Machine-learning estimates, not calculations

{"formula": "α-Al2O3", "case": "first-neighbour pair formed by Ga on the Al sublattice and K at an interstitial site", "xc": "estimated HSE06", "remark": "shallow levels aren't counted", "+1/-1 level, VBM-referenced [eV]": 6.71}
{"formula": "diamond (C)", "case": "first-neighbour pair formed by one Nb atom in place of a host C atom and F on the C sublattice", "xc": "surrogate HSE06", "remark": "shallow levels aren't counted", "transition level above valence band (+2/+1) [eV]": 0.71}